A fitted model's guesses:

With ML-r²SCAN with HSE06 band edges, we obtain for antisite Al on the Sb sublattice in AlSb3O9 (C2, no. 5) (growth conditions giving the lowest defect formation energy) (remark: further charges may be stable) a formation energy with Fermi level in mid gap of 3.25 eV.